Estimates, from a fitted model

For each compound: ML-estimated Debye θ [K]; ML-estimated fusion temperature [K]
K0.6CuAg0.4O2 | 259, 1042
Sb0.9Lu0.1Al1.4Se0.5 | 269, 1287
LuCrTe | 220, 1764
CaSi2Ir2 | 344, 2164
Mg3Bi1.4925Sb0.4975Te0.0085Se0.0015 | 182, 1102
La3Fe2B2N3 (I4/mmm) | 363, 1773
Nd2C3O9 | 398, 1261
GdMn5.43Cr0.57Sn6 (P6/mmm, no. 191) | 302, 1254
TiOs2 | 357, 2571
Zn3Ba (Fm-3m, no. 225) | 220, 927
Pd2Ni2La | 271, 1559
CoNbP | 496, 1998
Pb3Cu2Tb4 | 215, 1417
Ni2ZrN | 408, 1781
Mn2.28Nb0.72 | 410, 1681
Co2RbSe3 | 175, 1081
Nd2Yb14.84Cr2.16 | 131, 950
AgSbMnTe4 | 141, 819
ScFeSi | 472, 1787
Rb2SiAs2 (Ibam) | 167, 1026
Na4H14C2Se4O17 | 308, 572
InEuO | 227, 1501
InGe | 196, 471
CaY2NiO5 | 447, 2288
Nb0.68Ga0.32 | 388, 1889
P0.8As0.2 | 290, 891
Pt2Rh3Ce | 303, 2025
NiYbSi2 | 371, 1597
P2Fe17 (R-3m, no. 166) | 436, 1515
PdMg2NaK3F12 | 393, 1031
Ir2NbC2 | 336, 2010
Ge2Ni6Cu (P-62m, no. 189) | 365, 1313